Estimated by a model fitted to DFT

Formula; Theory; Remark; Interfacial work of separation [J m⁻²]
I4/mmm TiH2(101) on I4/mmm TiAl3(112); surrogate r2SCAN+rVV10; -; 2.35
cubic GaAs(111)B with an AlB2-type YSi2(11-20) overlayer; surrogate r2SCAN+rVV10; this method failed a lab check: work of separation; 1.44
Ni(111)/SiO2(111) (α-cristobalite structure) interface; surrogate r2SCAN+rVV10; this method failed a lab check: a work of adhesion's change between two substrates; 0.97
Cmcm TaB(111) on I4/mmm TaNi2(001); surrogate r2SCAN+rVV10; -; 4.8
tetragonal CuAl2(211) with a rhombohedral Zr3O(0001) overlayer; surrogate r2SCAN+rVV10; -; 3.62
Fm-3m HfN(100) on F-43m ScAuSn(100); surrogate r2SCAN+rVV10; this method failed a lab check: work of separation; 1.71
cubic HfRu(100) with a trigonal Ag2F(01-11) overlayer; surrogate r2SCAN+rVV10; -; 3.8
Na(110)/V2C(111) (ζ-Fe2N structure) interface; surrogate r2SCAN+rVV10; this method has passed no lab check, and failed one on pairs that react; 1.23
C2/m Ni3Sn4(20-1) on I41/amd YVO4(100); surrogate r2SCAN+rVV10; this method failed a lab check: work of separation; 0.66
rhombohedral CaMgC2O6(10-11) with a fcc Pt(111) overlayer; surrogate r2SCAN+rVV10; this method failed a lab check: work of separation; 0.58
Cmc21 MoP2(010) on P42/mnm TaO2(101); surrogate r2SCAN+rVV10; -; 2.09
tetragonal Zr3GeO8(001) with a tetragonal Nb3Si(100) overlayer; surrogate r2SCAN+rVV10; this method failed a lab check: work of separation; 2.6
xenotime TbPO4(100) with an α-Ti2Se(010) overlayer; surrogate r2SCAN+rVV10; this method failed a lab check: work of separation; 1.52
double perovskite Ca3WO6(001) with a tetragonal FePt(001) overlayer; surrogate r2SCAN+rVV10; this method failed a lab check: work of separation; 1.45
trigonal BaSb2O6(10-11) with a marcasite-type NiSb2(110) overlayer; surrogate r2SCAN+rVV10; this method failed a lab check: work of separation; 0.88
tetragonal CuAlS2(110) with a cubic La(111) overlayer; surrogate r2SCAN+rVV10; this method failed a lab check: work of separation; 1.7
fluorite CaF2(110) with a tetragonal CuBSe2(101) overlayer; surrogate r2SCAN+rVV10; -; 0.47
hexagonal MoS2(0001) with an antifluorite Rh2P(110) overlayer; surrogate r2SCAN+rVV10; this method failed a lab check: work of separation; 1.02
orthorhombic MgSiN2(010) with a rhombohedral MoS2(0001) overlayer; surrogate r2SCAN+rVV10; -; 0.39
rhombohedral CuInO2(01-12) with a tetragonal La2O2Te(101) overlayer; surrogate r2SCAN+rVV10; -; 0.77
hexagonal BeO(0001)B with a delafossite PtCoO2(0001) overlayer; surrogate r2SCAN+rVV10; this method failed a lab check: work of separation; 3.08
monoclinic ZnAs2(010) with an anti-ThCr2Si2-type La2BiO2(103) overlayer; surrogate r2SCAN+rVV10; this method failed a lab check: work of separation; 0.76
P3121 GaPO4(0001) on Fm-3m SrCl2(111); surrogate r2SCAN+rVV10; -; 1.14
tetragonal ZrO2(101) with a monoclinic TaSb2(10-1) overlayer; surrogate r2SCAN+rVV10; this method failed a lab check: work of separation; 0.41